Values estimated by a neural network for known or invented materials (not first-principles results).

a crystalline PtNb/a-Al₂O₃ stack, with 2 interfacial O atoms per nm² was studied in ML-DFT-r2SCAN (remark: a learned potential made the glass), where its W_sep (unrelaxed) equals 2.90 J/m^2. Within ML-DFT-r2SCAN, crystalline CuRh on amorphous HfO2 (remark: a learned potential made the glass) is found to have a W_sep (unrelaxed) of 1.23 J/m^2.